Compound, Space group, Case, Functional, Remark, Result
Sn4NiAl2 (10-1), C2/m, -, ML-r2SCAN meta-GGA, -, γ_surf 0.6 J m-2
β-Al1.25Ga0.75O3/β-Al1.5In0.5O3 on β-Al0.75Ga1.25O3(010), -, -, an ML model of a dielectric-dependent hybrid with spin–orbit coupling, this method failed a lab check, valence band offset of the first layer with respect to the second layer 0.2 eV
Ag (111) on a CaMoO4 (001) (scheelite structure) substrate, -, -, ML-r2SCAN+rVV10 with HSE06 band edges, -, ΦBn 0.6 eV
Cs4Re6C4N4Se9 (01-1), P-1, from the bulk band edges, ML-HSE06 hybrid DFT, -, VBM depth below vacuum 4.5 eV
P63/mmc Ti (10-10) deposited on Pnma TlF3 (010), -, -, ML-r2SCAN+rVV10 with HSE06 band edges, this method failed a lab check, ΦBn -0.6 eV
TaPbS2, P63/mmc, -, ML-HSE06 hybrid DFT, -, predicted band gap 0.0 eV
VPd2/AlGaAs2 (110), -, -, ML-r2SCAN meta-GGA, -, interface energy E_int 0.3 J m-2
Sn2IrY6, P-62m, -, ML-r2SCAN meta-GGA, -, bulk modulus 65 GPa
C9H8N2O (100), P-1, from the bulk band edges, ML-r2SCAN meta-GGA, -, VBM depth below vacuum 5.3 eV
GaRu5Hf4, P4/mmm, -, ML-r2SCAN meta-GGA, -, shear modulus of elasticity 108 GPa
"C2/c BiO2 (001) covered by Pn-3m SiC2N4 (100), lattice match 2", -, -, ML-r2SCAN+rVV10 with HSE06 band edges, -, valence band offset of the film with respect to the substrate 0.5 eV
Sc3Cr8Al, R3m, (12-32) surface, "ML-BEEF-vdW, on RPBE's structures", -, BEEF-vdW adsorption energy of OH -2.2 eV
Imma SiB3(100) on R-3m NaLuS2(10-14), -, -, ML-r2SCAN+rVV10, this method failed a lab check, interfacial work of separation 1.3 J m-2
amorphous silicon zirconium oxynitride (Si0.69Zr0.31O0.959N0.694), -, -, ML-r2SCAN+rVV10, a learned potential made the glass, mass per unit volume 3.6 g/cm^3
AlAs0.3125Sb0.6875/In0.5Al0.5P heterojunction on In0.4375Ga0.5625As(001), -, -, ML-HSE06 with spin–orbit coupling, this method failed a lab check, conduction band offset of the second layer with respect to the first layer -0.2 eV
H solute in Cu at 600 K, -, -, ML-r2SCAN meta-GGA, -, ΔG_seg at grain boundaries -0.2 eV